| Crystal | Symmetry | System | Theory | Remark | Result |
|---|---|---|---|---|---|
| amorphous Si44Hf36N14Ga6 oxide | - | - | ML-r2SCAN+rVV10 | a learned potential made the glass | density 5.0 g/cm³ |
| amorphous Se<sub>9</sub>S | - | - | ML-DFT (r2SCAN) | a learned potential made the glass | static dielectric constant 8 |
| film of orthorhombic PtGe<sub>2</sub>(010) on chalcopyrite AgGaTe<sub>2</sub>(103) | - | - | ML-r2SCAN+rVV10 with HSE06 band edges | this method failed a lab check | electron barrier 0.6 eV |
| Mg<sub>8</sub>Cd<sub>8</sub>O<sub>15</sub>Te | #2 | - | ML-DFT (r2SCAN) | - | bulk modulus 136 GPa |
| film of face-centered cubic Ag(100) on trigonal GaPO<sub>4</sub>(0001) | - | - | ML-r2SCAN+rVV10 with HSE06 band edges | this method failed a lab check | electron barrier 2.7 eV |
| amorphous Mg51Sb22Sc22Sr5 oxide | - | - | an ML model of a learned potential | - | density 3.9 g/cm³ |
| Bi<sub>2</sub>OS<sub>2</sub> | #129 | migration of the Bi interstitial, ion charge: 3, path: the easiest | ML-r2SCAN+rVV10 on a learned potential's paths | - | migration barrier 0.8 eV |
| Gd<sub>3</sub>Si<sub>5</sub>/N-terminated diamond(111) interface | - | - | ML-DFT (r2SCAN) | - | interface energy 3.3 J/m² |
| Cu<sub>5</sub>Ni<sub>6</sub>(0 0 1) surface | #140 | - | ML-DFT (r2SCAN) | - | surface energy 2.1 J/m2 |
| TlTaS<sub>3</sub> | #62 | point defect Br<sub>S</sub> | ML-hybrid DFT (HSE06) | further charges may be stable | transition level above valence band (+1/0) 1.1 eV |
| amorphous In<sub>18.8</sub>Ta<sub>7.6</sub>W<sub>6.6</sub>O<sub>67</sub> | - | - | ML-r2SCAN with HSE06's shift | a learned potential made the glass; this method failed a lab check | estimated Tauc gap 3.9 eV |
| Sr<sub>0.5</sub>Pb<sub>0.5</sub>TiO<sub>3</sub>/Sr<sub>0.5</sub>Pb<sub>0.5</sub>Hf<sub>0.25</sub>Ti<sub>0.75</sub>O<sub>3</sub> heterostructure (substrate: PbHf<sub>0.25</sub>Ti<sub>0.75</sub>O<sub>3</sub>(001)) | - | - | an ML model of a dielectric-dependent hybrid with spin–orbit coupling | this method failed a lab check | electron barrier from the first layer into the second 0.0 eV |
| GaAlSb<sub>2</sub> | #115 | point defect Mo<sub>Ga</sub>, optimal growth conditions for forming the defect | ML-r2SCAN+rVV10 with HSE06 band edges | further charges may be stable | formation energy with Fermi level in mid gap 2.5 eV |
| Pt<sub>2</sub>ZnGe<sub>2</sub>(01-11) surface | #164 | - | ML-DFT (r2SCAN) | - | work function 4.6 eV |
| LiTaSeS | #186 | - | ML-DFT (r2SCAN) | - | mean lattice thermal conductivity with one isotope of each element at 300 K by the Boltzmann equation in r2SCAN 12 W/(m K) |
| monolayer MoTe2 on Pd(100) | - | - | ML-r2SCAN+rVV10 with HSE06 band edges | this method failed a lab check | electron barrier 0.9 eV |
| C<sub>13</sub>H<sub>18</sub>BrNO<sub>2</sub>S(-1 2 1) surface | #2 | - | ML-r2SCAN+rVV10 | - | surface energy 0.1 J/m2 |
| BaPtAl | P63/mmc | - | ML-DFT (r2SCAN) | - | bulk modulus 54 GPa |
| Rb<sub>2</sub>MnS<sub>2</sub> | #72 | - | ML-r2SCAN+rVV10 | without LO-TO splitting | highest zone-center phonon frequency 304 cm-1 |
| Ca<sub>6</sub>ZnGa<sub>2</sub> | #189 | - | ML-DFT (r2SCAN) | - | formation energy -0.3 eV/atom |
| Ca<sub>2</sub>Sc<sub>2</sub>Sn<sub>2</sub>O | #139 | - | ML-DFT (r2SCAN) | - | bulk modulus 63 GPa |
| Li<sub>2</sub>Mg<sub>4</sub>PbO<sub>6</sub> | #4 | - | ML-DFT (r2SCAN) | - | estimated band gap 2.7 eV |
| monolayer α-In2Se3 (tetrahedral In down) on Sb(0001) | - | - | ML-r2SCAN+rVV10 | - | unrelaxed work of separation 0.2 J/m² |
| ZnBeSe<sub>2</sub> | #156 | point defect V<sub>Be</sub>[0], Be-rich conditions | ML-r2SCAN+rVV10 | - | formation energy 3.5 eV |